None of the values below was calculated or measured; each is a machine-learned estimate of what the named method would yield. Some random noise has been added.

With exchange and correlation described by ML-estimated r2SCAN meta-GGA, the best-site segregation energy (interface minus semiconductor interior) for a single B atom replacing Si at the Rh2Sb (relaxed from COD 7222905)/Si(001) interface (remark: an idealized interface) is -0.9 eV.
With ML-estimated HSE06 hybrid DFT, the binding energy (positive if they attract) (between neutral defects) for the Be-Cd pair (BeSi–CdSi) in zinc-blende GeSi (No. 216, ordered alloy) is 0.9 eV.
For the F_i defect at the ZrW2/Si(110) interface (remark: an idealized interface), the segregation energy (final minus initial energy as the dopant leaves the semiconductor interior for the best interface site) at the ML-estimated r2SCAN meta-GGA level of theory is about -1.2 eV.
Within ML-estimated HSE06 hybrid DFT, the pair binding energy (neutral defects, energy cost of separating the pair) for a Ca–C defect pair (Ca_{Si}–C_{i}) in zinc-blende Si0.5Ge0.5 (an ordered alloy) comes to 2.0 eV.
According to ML-estimated HSE06 hybrid DFT, the binding energy (positive if they attract) (between neutral defects) for the Nbᵢ-Feᵢ complex in wurtzite aluminum nitride (P6₃mc) equals about 1.4 eV.
In this work, the segregation energy (minimum dopant energy over interface sites minus its energy within the semiconductor) for the RuO2 (rutile type)/SiGe(110) heterointerface hosting the F interstitial (remark: an idealized interface) at the ML-estimated r2SCAN meta-GGA level is -1.9 eV.
